Predictions of a model fitted to DFT:

Crystal; Space group; Functional; Lowest plasma frequency ω_p [eV]
intermetallic Ag2GaCo; #25; ML-r²SCAN; 4.0
RuI2Cl; #38; ML-r²SCAN+rVV10; 0.1